ML-r²SCAN predicts that LaRuSnO6 (P-31c, no. 163) has a static dielectric constant ε0 of 21.